Neural-network predictions for possibly hypothetical materials (not simulated directly).

crystal; method; remark; zero-frequency dielectric constant
amorphous Se-Te-Ge (13 at.% Te and 4 at.% Ge, balance Se); ML-r²SCAN; a learned potential made the glass; 11
amorphous (Al₀.₈₉Y₀.₁₁)₂O₃; ML-r²SCAN; a learned potential made the glass; 10
amorphous Hf-Si-Ge-Ta-O (cation ratio Hf:Si:Ge:Ta = 79:10:7:4); ML-r²SCAN; a learned potential made the glass; 16
amorphous La35Ti35Mo30 oxide; ML-r²SCAN; a learned potential made the glass; 21
amorphous silicon zinc tungsten oxide (Si₀.₅Zn₀.₃₈W₀.₁₂O₁.₇₄); ML-r²SCAN; a learned potential made the glass; 6.9
amorphous Ca50Ge42Fe8 oxide; ML-r²SCAN; a learned potential made the glass; 11
amorphous indium magnesium oxide (In₀.₆₆Mg₀.₃₄O₁.₃₃); ML-r²SCAN; a learned potential made the glass; 14
amorphous Se-Sb-Mg (31 at.% Sb and 5 at.% Mg, balance Se); ML-r²SCAN; a learned potential made the glass; 25
amorphous O57Ti43 oxide; ML-r²SCAN; a learned potential made the glass; 23
amorphous silicon aluminum zirconium yttrium oxide (Si₀.₄₄Al₀.₂₄Zr₀.₂₁Y₀.₁₁O₁.₈₂₅); ML-r²SCAN; a learned potential made the glass; 9
amorphous (Si₀.₈₄Hf₀.₁₆)O₂; ML-r²SCAN; a learned potential made the glass; 5.0
amorphous Si-Zn-O (cation ratio Si:Zn = 76:24); ML-r²SCAN; a learned potential made the glass; 5.1
amorphous Sn42P25Te33; ML-r²SCAN; a learned potential made the glass; 38
amorphous Al₁₈.₂Zr₁₁.₄Y₈Ta₄.₇O₂₅.₄N₃₂.₃; ML-r²SCAN; a learned potential made the glass; 19
amorphous Ta-Si-O (cation ratio Ta:Si = 86:14); ML-r²SCAN; a learned potential made the glass; 16
amorphous B₂₇.₉Pb₂₀.₂O₃₁.₇N₂₀.₂; ML-r²SCAN; a learned potential made the glass; 14
amorphous Na₆₃Al₄.₇O₁₉.₇N₁₂.₆; ML-r²SCAN; a learned potential made the glass; 10
amorphous Si82La18 oxynitride with 47% N; ML-r²SCAN; a learned potential made the glass; 10
amorphous P86Nb14 oxide; ML-r²SCAN; a learned potential made the glass; 7.4
amorphous Si₃₀.₅B₃.₈Ta₃.₄O₃₆.₈N₂₅.₆; ML-r²SCAN; a learned potential made the glass; 6.5
amorphous Si70La13Pb11K6 oxide; ML-r²SCAN; a learned potential made the glass; 8
amorphous Mo48Ga21Zr17La14 oxide; ML-r²SCAN; a learned potential made the glass; 15
amorphous hafnium titanium yttrium aluminum oxide (Hf₀.₅₈Ti₀.₁₅Y₀.₁₅Al₀.₁₂O₁.₈₆₅); ML-r²SCAN; a learned potential made the glass; 19
amorphous niobium hafnium germanium oxide (Nb₀.₅₁Hf₀.₄₃Ge₀.₀₆O₂.₂₅₅); ML-r²SCAN; a learned potential made the glass; 19
amorphous titanium bismuth oxide (Ti₀.₆₃Bi₀.₃₇O₁.₈₁₅); ML-r²SCAN; a learned potential made the glass; 32
amorphous titanium barium oxide (Ti₀.₆₈Ba₀.₃₂O₁.₆₈); ML-r²SCAN; a learned potential made the glass; 20
amorphous hafnium calcium oxide (Hf₀.₅₃Ca₀.₄₇O₁.₅₃); ML-r²SCAN; a learned potential made the glass; 16
amorphous Bi68N18H14 at 2.318 g/cm³; ML-r²SCAN; a learned potential made the glass; 27
amorphous Y44Si34B11Al11 oxide; ML-r²SCAN; a learned potential made the glass; 11
amorphous Te70Bi20Zr6Hf4 oxide; ML-r²SCAN; a learned potential made the glass; 22
amorphous B-Ti-O (cation ratio B:Ti = 90:10); ML-r²SCAN; a learned potential made the glass; 4.3
amorphous Ga41Si23Sn23Zn13 oxide; ML-r²SCAN; a learned potential made the glass; 10